Rough figures, taken from calculations and perturbed at random

approximate DFT-HSE06 gives a nearest-neighbor Mg_B–N_B pair in hexagonal boron nitride a charge-state transition level (2+/1+) referenced to the VBM of 0.24 eV.
approximate DFT-HSE06 predicts that a nearest-neighbor C_Si–H_i pair in Si (silicon) has a charge-state transition level (0/1−) referenced to the VBM of 1.04 eV.
approximate DFT-HSE06 predicts that a vacancy of La next to a vacancy of O in rhombohedral LaAlO3 [R-3c] has a charge-state transition level (0/1−) referenced to the VBM of 0.75 eV.
approximate DFT-HSE06 predicts that C on O's site next to C on O's site in beta-Ga2O3 [C2/m] has a charge-state transition level (1+/1−) referenced to the VBM of 2.88 eV.
approximate DFT-HSE06 gives La on Hf's site next to Y on Hf's site in HfZrO4 [Pc] (an ordered alloy) (remark: the host may rearrange around La_Hf–Y_Hf(+2); the host may rearrange around La_Hf–Y_Hf(+1)) a charge-state transition level (2+/1+) referenced to the VBM of 0.26 eV.
approximate DFT-HSE06 gives C on Ga's site next to F on N's site in wurtzite GaN [P63mc] a charge-state transition level (2+/0) referenced to the VBM of 2.75 eV.
approximate DFT-HSE06 predicts that a nearest-neighbor Ge_La–Ge_La pair in hexagonal lanthanum oxide (remark: the host may rearrange around Ge_La–Ge_La(+3)) has a charge-state transition level (3+/2+) referenced to the VBM of 0.66 eV.
approximate DFT-HSE06 gives a nearest-neighbor F_S–V_S pair in molybdenite (molybdenum disulfide) [P6_3/mmc] a charge-state transition level (0/1−) referenced to the VBM of 0.64 eV.
approximate DFT-HSE06 predicts that Ti on Hf's site next to interstitial O in HfO2 [Pca21] has a charge-state transition level (3−/4−) referenced to the VBM of 5.65 eV.
approximate DFT-HSE06 predicts that a nearest-neighbor Cl_O–V_O pair in baddeleyite (zirconia) (remark: Cl_O–v_O(+5) may not be converged) has a charge-state transition level (5+/3+) referenced to the VBM of 0.11 eV.
approximate DFT-HSE06 predicts that C on Si's site next to interstitial N in 4H-SiC [P63mc] (remark: C_Si–N_i(+2) can rearrange into a lower defect; the host may rearrange around C_Si–N_i(+2); C_Si–N_i(+1) can rearrange into a lower defect; the host may rearrange around C_Si–N_i(+1); C_Si–N_i can rearrange into a lower defect) has a charge-state transition level (2+/1+) referenced to the VBM of 0.79 eV.
approximate DFT-HSE06 predicts that a nearest-neighbor C_O–K_i pair in α-quartz silica (remark: C_O–K_i(+3) may not be converged; C_O–K_i(+2) may not be converged; the host may rearrange around C_O–K_i(+3)) has a charge-state transition level (3+/2+) referenced to the VBM of 0.83 eV.